# Approximate values from a learned model for possibly hypothetical materials (not calculations)

triclinic Sr4HfV2SbO12 (P1); ML-r2SCAN+U; zero-point energy 59.4 meV per atom
triclinic V2In11NO20 (P1); ML-r2SCAN meta-GGA; zero-point energy 64.2 meV per atom
hexagonal YCo3Ag2 (P6/mmm); ML-r2SCAN meta-GGA; zero-point energy 27.4 meV per atom
orthorhombic NiMnSbS4 (Imma); ML-r2SCAN meta-GGA; zero-point energy 35.7 meV per atom
monoclinic Li5NbO5 (C2/c); ML-r2SCAN meta-GGA; zero-point energy 74.1 meV per atom
rhombohedral BaCaCr2O8 (R-3); ML-r2SCAN meta-GGA; zero-point energy 71.8 meV per atom
tetragonal RaBe2P2 (I4/mmm); ML-r2SCAN+rVV10; zero-point energy 53.3 meV per atom
orthorhombic Ho2S3 (Pnma); ML-r2SCAN meta-GGA; zero-point energy 35.1 meV per atom
BaAgPS4 (I-4); ML-r2SCAN+rVV10; zero-point energy 39.4 meV per atom
monoclinic Y6Ge3As2Rh2S16 (C2/c); ML-r2SCAN meta-GGA; zero-point energy 38.8 meV per atom
hexagonal WPd7 (P-6m2); ML-r2SCAN meta-GGA; zero-point energy 26.4 meV per atom
triclinic CeZr3O8 (P1); ML-r2SCAN meta-GGA; zero-point energy 64.6 meV per atom